Estimates for ideal, clean interfaces

formula; theory; work of separation per unit area [J/m²]
body-centered cubic Ta(110) grown on rhombohedral SrSn2As2(0001); surrogate r²SCAN+rVV10; 1.65